Neural-network predictions for materials that may not exist (not calculations)

Within ML-r2SCAN+rVV10, the UPt₂Si(111) surface (space group Cmcm) is found to have a surface energy of 1.80 J/m².
A neutral vacant S site (Va_S) in LiPSeS₂ (space group C2/m) (under sulfur-rich conditions) was studied in ML-r2SCAN+rVV10, where its defect formation energy equals 1.00 eV.
Within ML-RPBE, the (310) surface of ZnCo4O (space group C2/m) is found to have an adsorption energy of CO by RPBE of -1.47 eV.
Within ML-r2SCAN, quasi-harmonic to first order, BaMgAl₃ (space group I4̄m2) is found to have a mean linear thermal expansion at 300 K by r2SCAN of 15.3 10⁻⁶/K.